Output of a DFT surrogate for real and hypothetical materials.

At the ML-r2SCAN meta-GGA level, the (014) surface of Ta2NiGe in P21/m shows a specific surface energy of 2.20 J/m².
At the ML-r2SCAN+rVV10 level, the (100) surface of C2NCl5 in P21/c (from the bulk band edges) shows an ionization energy of 7.36 eV.
According to ML-r2SCAN meta-GGA, Re₃Si on an amorphous SiO₂ substrate (remark: a learned potential made the glass; this method failed a lab check) has an effective work function of the metal on the dielectric of 4.40 eV.
According to ML-HSE06 hybrid DFT, CaBr4 in P-1 has an estimated energy gap of 2.92 eV.
According to an ML model of a dielectric-dependent hybrid+SOC, β-(AlₓGa₁₋ₓ)₂O₃ (x = 0.375)/β-Al₀.₂₅In₀.₂₅Ga₁.₅O₃, pseudomorphic on β-In₀.₂₅Ga₁.₇₅O₃(010) (remark: this method failed a lab check) has a conduction-band offset (β-Al₀.₂₅In₀.₂₅Ga₁.₅O₃ minus β-Al₀.₇₅Ga₁.₂₅O₃) of -0.70 eV.
At the ML-r2SCAN with hybrid band edges level, the amorphous Y₂O₃/InAs interface (remark: a learned potential made the glass; this method failed a lab check) shows a conduction-band offset ΔE_c (Y₂O₃ relative to InAs) of 3.05 eV.
At the ML-r2SCAN+rVV10 level, trigonal BaSrAs (barium strontium arsenide) in P3m1, trigonal shows an estimated energy gap of 0.00 eV.
At the ML-r2SCAN+U level, orthorhombic RaY₂NiO₅ (radium yttrium nickel oxide) in Immm, orthorhombic shows an electron band mass of 0.79 m_e.
According to ML-r2SCAN+rVV10, the (010) surface plane of orthorhombic SmAsSe₃ in Pmm2, orthorhombic (from the bulk band edges) (remark: 4f levels left out) has an ionization energy of 5.49 eV.
At the ML-r2SCAN meta-GGA level, the (001) surface of MgSe3O10 in P21/c shows an ionization energy of 8.97 eV.
At the ML-r2SCAN meta-GGA level, orthorhombic Th₂Ir₅B₄ (thorium iridium boride) in Fmmm, orthorhombic shows an estimated energy gap of 0.00 eV.
According to an ML model of a dielectric-dependent hybrid+SOC, PbSnO3/KTa0.5Sb0.5O3 on KTaO3(001) (remark: this method failed a lab check) has a valence-band offset (PbSnO₃ minus KTa₀.₅Sb₀.₅O₃) of 0.93 eV.
At the ML-r2SCAN meta-GGA level, triclinic Gd₂Mo₂O₉ (gadolinium molybdenum oxide) in P1̄, triclinic shows an estimated energy gap of 3.04 eV.
According to ML-r2SCAN+rVV10 with HSE06 band edges, AlSb (110) (F4̄3m) on top of BeS (111)A (F4̄3m), lattice match 4 has a valence-band offset (AlSb minus BeS) of 2.01 eV.
At the ML-r2SCAN+rVV10 level, Y3Ni15S34 in P4mm shows a formation energy from the elements of -0.60 eV atom⁻¹.
At the ML-r2SCAN+rVV10 level, B-terminated TiB₂ (0001) (aluminium diboride type) covered by Pt (111) (remark: this method failed a lab check) shows an interfacial work of separation of 4.39 J/m².